These calculated values have been blurred a little, so none is exact

Formula & Symmetry & System & Theory & Remark & Result \\
\hline
4H-SiC & - & hydrogen atom at an interstitial site beside an extra, interstitial carbon atom & approximate HSE06 & - & binding energy (attraction positive) for C_i(0) + H_i(-1) → C_i–H_i(-1) 2.2 eV \\
monoclinic HfO2 & - & Lu_Hf substitutional defect as a nearest neighbour of Ta occupying one Hf site & approximate HSE06 & - & energy lowering upon pairing, Lu_Hf(-1) + Ta_Hf(-1) → Lu_Hf–Ta_Hf(-2) -0.25 eV \\
zinc-blende GaAs & - & one Si atom in place of a host As atom directly beside the Se-on-As substitution & approximate HSE06 & - & binding energy, neutral complex from neutral partners 1.77 eV \\
monoclinic ZrO2 & P21/c & Ga_Zr-F_i complex & approximate HSE06 & Ga_Zr–F_i(+1) can rearrange into a lower defect; a lower state of Ga_Zr–F_i(+1) may be missing; F_i(+1) can rearrange into a lower defect; F_i can rearrange into a lower defect & charge-conserving binding energy for Ga_Zr(0) + F_i(+1) → Ga_Zr–F_i(+1) 2.25 eV \\
β-Si3N4 & - & B on the Si sublattice and the C_Si substitutional defect on neighbouring sites & approximate HSE06 & - & pair binding energy (B_Si(0) + C_Si(+1) → B_Si–C_Si(+1)) 0.59 eV \\
zinc-blende SiGe & F-43m & 1NN complex of the C-on-Si substitution with one H atom in an interstitial position, an ordered alloy & approximate HSE06 & C_Si–H_i can rearrange into a lower defect; C_Si(0) can rearrange into a lower defect & binding energy of the 0 complex 1.9 eV \\
rhombohedral LaAlO3 & - & complex of the F_O substitutional defect and a vacancy left by a missing Al atom at nearest-neighbour separation & approximate HSE06 & - & binding energy (positive if they attract) (F_O(+1) + v_Al(-3) → F_O–v_Al(-2)) 1.23 eV \\
ZB InP & - & Si substituting for In beside a S atom occupying a P site & approximate HSE06 & - & binding energy (positive if they attract) (S_P(+1) + Si_In(+1) + e⁻ → S_P–Si_In(+1)) -0.35 eV \\